{"formula": "Mg3Zr9V2Bi2", "sg": "P42/mmc", "xc": "ML-r2SCAN", "formation energy with spin-orbit coupling [eV/atom]": -0.08}
{"formula": "hexagonal Ca₂₀Bi₆As₂Rh₅", "sg": "P6̄2m", "xc": "ML-r²SCAN+rVV10", "formation energy with spin-orbit coupling [eV/atom]": -0.81}
{"formula": "rhombohedral Rb₆RaSiAu₃F₂₁", "sg": "R3̄m", "xc": "ML-r2SCAN", "formation energy with spin-orbit coupling [eV/atom]": -2.65}
{"formula": "rhombohedral Sn₄Pd₃", "sg": "R3̄m", "xc": "ML-r2SCAN", "formation energy with spin-orbit coupling [eV/atom]": -0.42}